Surrogate-model predictions (not calculations).

ML-r²SCAN gives the (100) surface of Li2UTe2O10 [C2/m] a tensile surface stress τ averaged over in-plane directions of -0.6 N/m.

ML-r²SCAN predicts that Mg3B4H12O3 [Cmc21] has an elastic constant C33 of 64 GPa.

ML-r2SCAN+rVV10 with HSE06 band edges gives Pd on S's site in Li2WS4 [I-42m] (in the growth that favours it most) (remark: further charges may be stable) a formation energy in the +1 charge state with the Fermi level at the valence band maximum of 1.8 eV.

ML-r2SCAN+rVV10 predicts that TaBaO [P4/nmm] has an average imaginary part of the interband relative permittivity (800–2500 nm) of 12.

ML-r²SCAN predicts that Au2Mn2MoGe [P4/mmm] has a vt of 1.8 km/s.

ML-r²SCAN predicts that La2TbO4Cl [P4/mmm] has a me* (∥ ab) of 0.6 m0.

ML-r²SCAN gives CuCaSi3 [Cmmm] a P-wave velocity VP of 7.0 km/s.

ML-r2SCAN with HSE06 band edges predicts that In replacing Hf in Hf2N2Se [P63/mmc] (in the growth that favours it most) (remark: further charges may be stable) has a formation energy in the 0 charge state with the Fermi level at the valence band maximum of 2.6 eV.

ML-r²SCAN predicts that La5B5As6P4 [C2/m] has an intensity reflection coefficient at 633 nm of 40 %.

ML-r2SCAN+rVV10 shifted to the HSE06 gap gives SrMgS2 [Pnma] an optical anisotropy Δn (589 nm) of 0.03.

ML-r2SCAN+rVV10 predicts that amorphous Hf74Al14Sc6Y6 oxynitride with 9% N (remark: a learned potential made the glass) has a mean bond length ⟨d⟩ of 2.09 Å.

ML-r²SCAN predicts that OsRu2Zn3O9 [R-3m] has a degree of spin polarization of the current of -74 %.

ML-r²SCAN predicts that Au4AgMg2Ca [R-3m] has a resistivity–mean free path product (ρλ) of 14 ×10⁻¹⁶ Ω m².

ML-r²SCAN gives PdIr2In3Dy3 [P-62m] an elastic constant C33 of 131 GPa.

ML-r2SCAN+rVV10 with HSE06 band edges predicts that BaMg2Bi2(0001) (P-3m1) contacted by C(0001) (P63/mmc) (remark: this method failed a lab check) has a Schottky barrier to the valence band of -0.4 eV.

ML-r²SCAN predicts that Ca2TaV3Zn3 [P4mm] has an intensity reflection coefficient at 450 nm of 53 %.

ML-r²SCAN predicts that SnCo4Au2Y4 [C2/m] has a real dielectric function ε1(633 nm) of 0.

ML-r2SCAN+rVV10 gives amorphous Si:H (35 at.% H, density 2.139 g/cm³) (remark: a learned potential made the glass; the potential biases the coordination) a ⟨CN⟩ of 4.

ML-r²SCAN gives WAlInO6 [P42nm] a me* (∥ ab) of 1.4 m0.

ML-r2SCAN+rVV10 gives CrGeS3 [R-3] an energy of cohesion of 4.1 eV per atom.

ML-r²SCAN gives Mn4Cr3Ga3Rh2 [R3m] a density of states at the Fermi level of 0.50 per eV per atom.

ML-r²SCAN gives AlSrTi [I-4] a real dielectric function ε1(633 nm) of -1.

ML-r²SCAN gives NbLa3Sb4 [R3] a ρλ product along the best axis of 40 ×10⁻¹⁶ Ω m².

ML-r²SCAN gives Al2In10Ca [Cm] an ε2^inter(0.5 eV) of 204.

ML-r2SCAN+U and HSE06 predicts that GdFe2DyO6 [R3] has a highest polar longitudinal optical phonon frequency of 665 cm-1.

ML-r2SCAN+U and HSE06 gives As2(SeO4)3 [P21/c] an electronic polarizability αe of 25 Å³ per formula unit.

ML-r²SCAN predicts that PtPd7S2 [I4/mmm] has an ε2^inter(1 eV) of 37.

ML-r²SCAN predicts that Pt10Pd5Al15Mn3ScZr4 [P3m1] has an ε2^inter(0.75 eV) of 41.

ML-r2SCAN+rVV10 predicts that V(110) on OsO2(101) (rutile structure) (remark: this method failed a lab check) has an adhesion energy Wad (capped at twice the metal's surface energy) of 5 J/m2.

ML-r²SCAN predicts that W6Ir [R-3] has a daylight transmittance of a 10 nm film of 15 %.

ML-r2SCAN+U predicts that BiFe3O9 [C2/m] has a volumetric mass density of 6.0 g/cm3.

ML-r²SCAN gives Ni27Cr2Al6La [P63/mmc] an average imaginary part of the interband relative permittivity (800–2500 nm) of 57.